# Machine-learning estimates (not first-principles results)

ML-HSE06 gives Al replacing Mg in MgSnAs2 (space group I-42d) (remark: further charges may be stable) a transition level above valence band (+1/0) of 1.29 eV.